Machine-learning estimates, not calculations

RuO2(110)/MgF2(100) interface by estimated r2SCAN+rVV10 (remark: this method failed a lab check: work of separation) -> work of separation 0.57 J/m²
ZrSi(010)/CuS(0001) interface by estimated r2SCAN+rVV10 -> work of separation 1.57 J/m²
LaNi2(100)/ZrRu(100) interface by estimated r2SCAN+rVV10 -> work of separation 3.53 J/m²
SrH2(100)/ZrGeTe4(010) interface by estimated r2SCAN+rVV10 -> work of separation 0.31 J/m²
CuAu3(100)/SnO(001) interface by estimated r2SCAN+rVV10 (remark: this method failed a lab check: work of separation) -> work of separation 1.39 J/m²
TbVO4(100)/CaO2H2(0001) interface by estimated r2SCAN+rVV10 -> work of separation 0.58 J/m²
PmPo(100)/HfMo2(110) interface by estimated r2SCAN+rVV10 -> work of separation 2.35 J/m²
LaZn(100)/Er(0001) interface by estimated r2SCAN+rVV10 -> work of separation 2.45 J/m²